ML-r2SCAN+U gives UO(AsO₄) [C2/c, No. 15] an energy separation to the next valence band of the same spin of 0.35 eV.
ML-DFT (r2SCAN) predicts that Ni₂MgAu₄Rh [R3̄m, No. 166] has a predicted Eg (with SOC) of 0.0 eV.